# Surrogate-model predictions for known or invented materials

trigonal Mg4Ta2O9(0001) grown on orthorhombic Y3TaO7(010) was studied in ML-r2SCAN+rVV10 (remark: this method failed a lab check), where its work of separation equals 1.7 J/m2. tetragonal Co2B(110) grown on hexagonal AlN(10-10) was studied in ML-r2SCAN+rVV10 (remark: this method failed a lab check), where its work of separation equals 2.8 J/m2. L12 ScRh3(100) grown on rhombohedral Al2O3(0001) was studied in ML-r2SCAN+rVV10 (remark: this method failed a lab check), where its work of separation equals 2.1 J/m2. Pm-3n Mo3Ge(100) on P63mc CdS(11-20) was studied in ML-r2SCAN+rVV10 (remark: this method failed a lab check), where its work of separation equals 1.9 J/m2. hexagonal Mo2GaC(10-10) grown on cubic InP(110) was studied in ML-r2SCAN+rVV10 (remark: this method failed a lab check), where its work of separation equals 1.1 J/m2. I4/mcm Co2B(101) on Pm-3m LaAlO3(110) was studied in ML-r2SCAN+rVV10 (remark: this method failed a lab check), where its work of separation equals 1.8 J/m2. P-4m2 InGaSb2(100) [zincblende (110)] on I4/mmm Ba2HfS4(001) was studied in ML-r2SCAN+rVV10 (remark: this method failed a lab check), where its work of separation equals 0.4 J/m2. Within ML-r2SCAN+rVV10, tetragonal MgF2(110) grown on cubic Li2Se(110) (remark: this method failed a lab check) is found to have a work of separation of 0.7 J/m2. Within ML-r2SCAN+rVV10, tetragonal Sr4As2O(101) grown on hexagonal In2Se3(10-10) (remark: this method failed a lab check) is found to have a work of separation of 1.2 J/m2. Within ML-r2SCAN+rVV10, orthorhombic SrV2O6(001) grown on rhombohedral GeTe(11-20) (remark: this method failed a lab check) is found to have a work of separation of 0.4 J/m2. Within ML-r2SCAN+rVV10, cubic LaMg(100) grown on tetragonal HfO2(001) (remark: this method failed a lab check) is found to have a work of separation of 1.7 J/m2. Within ML-r2SCAN+rVV10, orthorhombic AlGaN2(110) [wurtzite (10-10)] grown on orthorhombic OsP2(010) (remark: this method failed a lab check) is found to have a work of separation of 1.9 J/m2.